Machine-learning estimates, not calculations

We ran estimated r2SCAN on interstitial Ti, q = +4 in SiC (space group P63mc) (4H) and found that its migration barrier is 2.33 eV.
When B migration by the interstitial mechanism in HfO2 (space group P21/c) (monoclinic, charge -1) is calculated with ML-HSE06, the migration barrier is 1.83 eV.
When the interstitial As atom carrying total charge -1 in garnet Y3Al5O12 is calculated with estimated r2SCAN, the kinetic barrier to long-range diffusion is 0.96 eV.
When the O_P-V_P pair [-2] in GaP (space group F-43m) (zinc-blende) is calculated with surrogate r2SCAN, the activation energy for migration is 2.8 eV.
When interstitial Be atoms carrying total charge +2 in rhombohedral LiTaO3 is calculated with ML-r2SCAN, the migration barrier is 1 eV.
When Lu on Al moving with a neighbouring V_Al in Al (space group Fm-3m) (fcc) is calculated with ML-estimated r2SCAN, the migration barrier is 1.34 eV.
We ran surrogate r2SCAN on Se_O bound to a nearest-neighbour O vacancy [0] in Sc2O3 (bixbyite) and found that its rate-limiting migration barrier is 3.17 eV.
When substitutional As on the Y sublattice diffusing with a Y vacancy with charge -1 in bixbyite Y2O3 is calculated with estimated HSE06, the hopping barrier for long-range diffusion is 2.85 eV.
When diffusing Cr interstitials in the +6 charge state in ZrO2 (space group P21/c) (monoclinic) is calculated with ML-estimated r2SCAN, the migration barrier is 2.12 eV.
When Ru_int^+1 in cubic BN is calculated with estimated HSE06, the rate-limiting migration barrier is 1.84 eV.
We ran ML-predicted HSE06 on interstitial Ba [+2] in Al2O3 (space group R-3c) (corundum) and found that its migration energy is 3.29 eV.
We ran estimated HSE06 on diffusing Br interstitials in charge state +1 in SnO (space group P4/nmm) (tetragonal) and found that its long-range migration barrier is 0.82 eV.
We ran surrogate HSE06 on Ta on interstitial sites, q = +1 in YF3 (space group Pnma) (orthorhombic) and found that its energy barrier for diffusion (excluding formation) is 1.36 eV.
We ran estimated r2SCAN on Ga_Be–V_Be pair [-1] in BeO (space group P63mc) (wurtzite) and found that its migration barrier is 2.02 eV.
When Mn hopping via vacancies in TiN (space group Fm-3m) (rock-salt, on N's site, paired with a vacancy of N) is calculated with ML-predicted r2SCAN, the kinetic barrier to long-range diffusion is 4.24 eV.
We ran ML-r2SCAN on the +1 state of O-site Cl with an adjacent O vacancy in rock-salt MgO and found that its migration enthalpy is 4.78 eV.
We ran ML-estimated r2SCAN on interstitial niobium diffusion in CdTe (space group F-43m) (zinc-blende, charge +1) and found that its migration barrier is 0.83 eV.
We ran ML-estimated HSE06 on S migration by the vacancy mechanism in Si2N2O (space group Cmc21) (orthorhombic, on N's site, paired with a vacancy of N, charge -2) and found that its long-range migration barrier is 4.93 eV.
When Sn on Si moving with a neighbouring V_Si in C54 TiSi2 is calculated with surrogate r2SCAN, the migration energy is 1.19 eV.
When vacancy-mediated Te_S (V_S partner) with charge +1 in ZnS (space group F-43m) (zinc-blende) is calculated with estimated r2SCAN, the long-range migration barrier is 2.44 eV.
We ran ML-r2SCAN on interstitial Ba diffusion in TiO2 (space group P42/mnm) (rutile, charge +2) and found that its migration barrier is 1.72 eV.
When Te_O + V_O complex [0] in SrTiO3 (space group I4/mcm) (tetragonal) is calculated with ML-r2SCAN, the rate-limiting migration barrier is 2.4 eV.
We ran estimated r2SCAN on As on O moving with a neighbouring V_O, q = +1 in HfSiO4 (space group I41/amd) (zircon-type) and found that its migration barrier is 2.65 eV.
When interstitial H atoms, q = -1 in In2O3 (bixbyite) is calculated with ML-r2SCAN, the migration barrier is 1.36 eV.
We ran surrogate r2SCAN on the +1 state of the interstitial Pt atom in AlN (space group P63mc) (wurtzite) and found that its hopping barrier for long-range diffusion is 1.13 eV.
When the +4 state of Hf(i) in CaF2 (fluorite-type) is calculated with estimated HSE06, the long-range migration barrier is 2.52 eV.
When mobile interstitial Ti in charge state +1 in Cu2O (cuprite) is calculated with ML-estimated r2SCAN, the long-range migration barrier is 0.85 eV.
We ran ML-estimated HSE06 on Ga_N bound to a nearest-neighbour N vacancy carrying total charge +3 in β-Si3N4 and found that its energy barrier for diffusion (excluding formation) is 4.1 eV.
When diffusing He interstitials, q = +2 in Ga2O3 (β-phase) is calculated with estimated r2SCAN, the migration barrier is 0.76 eV.
We ran surrogate r2SCAN on Co in interstitial configuration with charge +3 in zinc-blende ZnTe and found that its long-range migration barrier is 0.85 eV.
When Ta hopping via vacancies in CoSi2 (space group Fm-3m) (fluorite-type, on Si's site, paired with a vacancy of Si) is calculated with surrogate r2SCAN, the long-range migration barrier is 2.06 eV.
We ran ML-estimated r2SCAN on vacancy-assisted Co on Au sites (with V_Au) in fcc Au and found that its diffusion barrier is 0.65 eV.